Estimates, from a fitted model

Each compound, then its ML-estimated bandgap [electron volts]
ScKS2O6: 5.55
CaCe1.5Nd0.5S4 [I-43d]: 2.02
Zn0.86Ca0.14O: 3.46
Lu2HfSiO7: 6.30
Na2Cd(SnS3)2: 2.61
Li2P2Cu0.02Pd0.98O7: 2.67
Sr3Sb2S7: 2.06
Cs0.02Rb1.98SnCl6: 4.49
Cd2NI: 2.06
Hf2SeN2: 2.67
La4As3Ru3Se3S7: 1.28
Bi24TeC41: 0.93
SnIn2Se6H2 [Cc]: 1.80
ZnEuRbSe3 [Cmcm]: 1.60
Ba1.2Sr0.8CdTeO6: 3.62
HgIn0.3Ga1.7Se4: 1.88
Pb7O2F16: 3.49
SnAgCsSe3: 1.65
Cd2P0.2S0.8C: 1.74
Li4.6Fe0.4TeO6: 3.04
MoCu2Se4: 1.34
Na2AsAgS4: 2.32
Cu2Sn0.98Si0.02Te3 [Imm2]: 0.44
Ni3P0.5V1.5O8: 2.39